Calculated results with some random noise added

With approximate DFT-r2SCAN, we obtain for migration of the vanadium interstitial in wurtzite BeO (2+ charge state, unpaired electrons: 3) a migration barrier (within the (0 0 1) plane) of 1.81 eV. Calculations on migration of the Ar interstitial in zircon-type ZrSiO4 (neutral charge state) with approximate DFT-r2SCAN (remark: In r2SCAN a form with the displaced host atom further from the guest, or the host further rearranged, lies up to 0.2 eV below the lowest compact form) yield a migration barrier (along [0 0 1]) of 0.25 eV. Calculations on migration of the Br interstitial in orthorhombic YF3 (1+ charge state) with approximate DFT-r2SCAN yield a migration barrier (along [0 1 0]) of 0.72 eV. With approximate DFT-HSE06, we obtain for Hf migration by the interstitial mechanism in SnO [P4/nmm] (tetragonal, charge +2) (remark: r2SCAN's barrier changed by +0.37 eV from the smaller supercell to the larger, so it may not be converged in the cell's size; In r2SCAN a form with the displaced host atom further from the guest, or the host further rearranged, lies up to 0.5 eV below the lowest compact form) a migration barrier (within the (0 0 1) plane) of 2.45 eV. Calculations on the vanadium–vacancy pair moving on the Rh sublattice in fcc Rh with approximate DFT-r2SCAN yield a migration barrier (in all three dimensions) of 1.59 eV. Calculations on migration of the Mo interstitial in wurtzite ZnO (3+ charge state, unpaired electrons: 3) with approximate DFT-r2SCAN (remark: In r2SCAN a form with the displaced host atom further from the guest, or the host further rearranged, lies up to 0.2 eV below the lowest compact form) yield a migration barrier (within the (0 0 1) plane) of 1.49 eV. Calculations on migration of the Ti interstitial in bulk 2H-MoS2 (2+ charge state, unpaired electrons: 2) with approximate DFT-HSE06 (remark: r2SCAN's barrier changed by -0.16 eV from the smaller supercell to the larger, so it may not be converged in the cell's size) yield a migration barrier (within the (0 0 1) plane) of 1.28 eV. Calculations on migration of the Fe interstitial in ordered ferroelectric Hf0.5Zr0.5O2 (3+ charge state, unpaired electrons: 1) with approximate DFT-HSE06 (remark: If the spin changes on the way, to 3 unpaired electrons, the barrier in r2SCAN in the smaller cell could be as low as 2.37 eV; If the spin changes on the way, to 5 unpaired electrons, the barrier in r2SCAN could be as low as 2.23 eV; If the spin changes on the way, to 5 unpaired electrons, the barrier in HSE06 could be as low as 2.06 eV) yield a migration barrier (along [1 0 0]) of 3.09 eV. Calculations on migration of the Be interstitial in zinc-blende ZnSe (2+ charge state) with approximate DFT-r2SCAN yield a migration barrier (in all three dimensions) of 0.88 eV. With approximate DFT-r2SCAN, we obtain for the Mn–vacancy pair moving on the Ag sublattice in fcc Ag a migration barrier (in all three dimensions) of 0.07 eV. Calculations on migration of the Na interstitial in rutile TiO2 (1+ charge state) with approximate DFT-r2SCAN yield a migration barrier (along [0 0 1]) of 0.38 eV. With approximate DFT-HSE06, we obtain for migration of the He interstitial in rhombohedral YOF (neutral charge state) a migration barrier (within the (0 0 1) plane) of 2.13 eV. Calculations on migration of the B interstitial in fcc Al with approximate DFT-r2SCAN yield a migration barrier (in all three dimensions) of 1.32 eV. Calculations on migration of the Ga interstitial in wurtzite AlN (1+ charge state) with approximate DFT-r2SCAN yield a migration barrier (within the (0 0 1) plane) of 0.36 eV. Calculations on migration of the As interstitial in cuprite Cu2O (1- charge state) with approximate DFT-HSE06 (remark: The lowest form's or the saddle's largest moves, in the smaller cell and then in HSE06, add up to over 0.8 Å, so HSE06's value is less sure) yield a migration barrier (in all three dimensions) of 1.35 eV. Calculations on the Cl–vacancy pair moving on the Te sublattice in zinc-blende ZnTe (3+ charge state) with approximate DFT-r2SCAN (remark: The guest and the vacancy have formal charges of one sign, so they may repel, and be kept together only by the definition; The lowest form's or the saddle's largest moves, in the smaller cell and then in HSE06, add up to over 0.8 Å, so HSE06's value is less sure) yield a migration barrier (in all three dimensions) of 1.56 eV. Calculations on the S–vacancy pair moving on the As sublattice in zinc-blende GaAs (2- charge state) with approximate DFT-r2SCAN yield a migration barrier (in all three dimensions) of 2.77 eV. With approximate DFT-HSE06, we obtain for migration of the Ti interstitial in rhombohedral LiTaO3 (4+ charge state) a migration barrier (in all three dimensions) of 3.44 eV. Calculations on the Be–vacancy pair moving on the Y sublattice in bixbyite Y2O3 (4- charge state) with approximate DFT-HSE06 (remark: The guest and the vacancy have formal charges of one sign, so they may repel, and be kept together only by the definition) yield a migration barrier (in all three dimensions) of 1.8 eV. With approximate DFT-r2SCAN, we obtain for Al migration by the interstitial mechanism in Si2N2O [Cmc21] (orthorhombic, charge +1) a migration barrier (along [0 0 1]) of 0.47 eV. With approximate DFT-r2SCAN, we obtain for Zn migration by the vacancy mechanism in NiSi [Pnma] (orthorhombic, on Ni's site, paired with a vacancy of Ni) a migration barrier (along [0 1 0]) of 2.61 eV. With approximate DFT-HSE06, we obtain for migration of the Cl interstitial in α-quartz GeO2 (1- charge state) a migration barrier (along [0 0 1]) of 0.13 eV. With approximate DFT-r2SCAN, we obtain for P migration by the vacancy mechanism in GaN [P63mc] (wurtzite, on N's site, paired with a vacancy of N, charge +1) a migration barrier (in all three dimensions) of 4.07 eV. With approximate DFT-r2SCAN, we obtain for migration of the Ga interstitial in hexagonal La2O3 (3+ charge state) (remark: The lowest form's or the saddle's largest moves, in the smaller cell and then in HSE06, add up to over 0.8 Å, so HSE06's value is less sure) a migration barrier (within the (0 0 1) plane) of 0.83 eV. With approximate DFT-HSE06, we obtain for migration of the Cl interstitial in bixbyite Sc2O3 (1- charge state) (remark: In r2SCAN a form with the displaced host atom further from the guest, or the host further rearranged, lies up to 0.6 eV below the lowest compact form) a migration barrier (in all three dimensions) of 1.94 eV. With approximate DFT-r2SCAN, we obtain for As migration by the interstitial mechanism in SrTiO3 [I4/mcm] (tetragonal, charge +3) (remark: At the highest saddle the closed shell isn't the lowest electronic state) a migration barrier (in all three dimensions) of 1.83 eV. With approximate DFT-r2SCAN, we obtain for migration of the Cl interstitial in bixbyite In2O3 (1- charge state) a migration barrier (in all three dimensions) of 2.36 eV. With approximate DFT-r2SCAN, we obtain for migration of the vanadium interstitial in zinc-blende BN (2+ charge state, unpaired electrons: 3) (remark: If the spin changes on the way, to 1 unpaired electrons, the barrier in r2SCAN could be as low as 1.42 eV; If the spin changes on the way, to 1 unpaired electrons, the barrier in HSE06 could be as low as 1.44 eV) a migration barrier (in all three dimensions) of 2.3 eV. With approximate DFT-HSE06, we obtain for migration of the Be interstitial in corundum Al2O3 (2+ charge state) a migration barrier (in all three dimensions) of 1.22 eV. With approximate DFT-r2SCAN, we obtain for Al migration by the interstitial mechanism in SiGe [F-43m] (ordered zinc-blende, charge +1) (remark: At the highest saddle the closed shell isn't the lowest electronic state; If the spin changes on the way, to 2 unpaired electrons, the barrier in r2SCAN could be as low as 1.22 eV) a migration barrier (in all three dimensions) of 1.41 eV. Calculations on the N–vacancy pair moving on the As sublattice in zinc-blende AlAs (1+ charge state) with approximate DFT-r2SCAN yield a migration barrier (in all three dimensions) of 3.07 eV. With approximate DFT-HSE06, we obtain for the Ca–vacancy pair moving on the Zn sublattice in zinc-blende ZnS (2- charge state) (remark: The r2SCAN search in 216 sites also met a path whose top is at only about 1.3 eV) a migration barrier (in all three dimensions) of 1.79 eV.